Machine-learning estimates.

At the ML-DFT-r2SCAN level, the (10-1) surface of Y4Ni2Zn5 (space group P2/m) shows a work function φ of 3.48 eV. At the ML-DFT-HSE06 level, a-SiTiOxNy (Si:Ti = 79:21, O:N = 92:8) (remark: a learned potential made the glass) shows an estimated bandgap with tail states of 3.81 eV. According to ML-r2SCANh, AgMgInSe3 (space group Cm, monoclinic) (remark: without LO-TO splitting) has an ω_max(Γ) of 297 cm⁻¹. According to an ML model of a dielectric-dependent hybrid with spin–orbit coupling, the junction between NaTaO3 and KTaO3, (001) orientation, at the in-plane lattice constant of Ba0.5Ca0.5HfO3 (remark: this method failed a lab check) has a valence band offset ΔE_v (positive if lower in KTaO3) of 0.02 eV. At the ML-DFT-r2SCAN level, Ta7MnV7Ir (space group Pca21, orthorhombic) shows an estimated E_gap of 0.00 eV. At the ML-r2SCAN+rVV10 with HSE06 band edges level, AgMg (110)/LiYF4 (112) shows a Schottky barrier Φ_n of 3.00 eV. According to ML-r2SCAN, quasi-harmonic to first order, CuScO2 (space group P63/mmc, hexagonal) has an average linear CTE at 300 K (r2SCAN) of 3.9 10⁻⁶/K. According to ML-PBEsol with spin–orbit coupling, Sc4Cr2SiNiB2 (space group P-3m1, trigonal) has a room-temperature resistivity of 117 μΩ-cm.